Approximate values: calculated results with some random noise added.

Q: What is the approximate r2SCAN with hybrid band edges valence band offset (barrier for holes from GaN into Ga0.6Nb0.4O1.9) for the interface between amorphous Ga0.6Nb0.4O1.9 and GaN (remark: a learned potential made the glass)? A: 1.2 eV.
For the binding energy (Fermi level in the middle of the gap, isolated defects minus complex) for Cl on Te's site next to interstitial H in zinc-blende CdTe (F-43m), the approximate HSE value is about 0.03 eV.
Within the approximate r²SCAN approximation, the interfacial segregation energy relative to bulk Si0.5Ge0.5 for B in place of Ge or Si at the interface of Si0.5Ge0.5 on Si(001) (1.69×10¹⁴ per cm²) (remark: the alloy is an ordered stand-in) takes the value about 0.09 eV.
For a system consisting of S dissolved in Al at 600 K, the approximate r²SCAN free energy of solute segregation to grain boundaries is about -1.12 eV.
The conduction band offset Ec(GaP) − Ec(AgAuF4) for a cubic GaP(110)/tetragonal AgAuF4(110) junction, according to approximate r2SCAN+rVV10 with HSE06 band edges, is -0.1 eV.
For reference, the approximate r2SCAN+rVV10 with HSE06 band edges conduction band offset Ec(MoO3) − Ec(CdSe) for an orthorhombic MoO3(100)/hexagonal CdSe(11-20) junction is -0.64 eV.
In the approximate r2SCAN+rVV10 description of tetragonal BaTe2(112) on top of cubic SrTe(100), the work of separation per unit area is 0.1 J/m2.
In approximate HSE, the binding energy (neutral defects, isolated defects minus complex) associated with Al_Zr–V_O in m-ZrO2 is 3.46 eV.
In the approximate HSE description of the Mg-on-Al or Mg-on-In substitutional defect at the interface of In0.5Al0.5As on (001) InP (1.43·10¹⁴ at./cm²), the interfacial segregation energy relative to bulk InP is -0.07 eV.
Next is F_S–Ta_Mo in 2H-MoS2, where approximate HSE puts the binding energy (Fermi level at the conduction band minimum, isolated defects minus complex) at about 0.8 eV.
Method: approximate r²SCAN; property: transition level ε(2-/3-) measured from the VBM; structure: P_N–V_Ga in α-GaN (remark: P_N–v_Ga can rearrange into a lower defect); value: about 2.19 eV.
The short answer is that the approximate r2SCAN with HSE06 band edges electron injection barrier for TaN on BeTe(001) (remark: this method failed a lab check: a barrier's change between two contacts on one III–V crystal; this method failed a lab check: a barrier's change between two nitrides or other such compounds on Si or Ge) is about 2.11 eV.
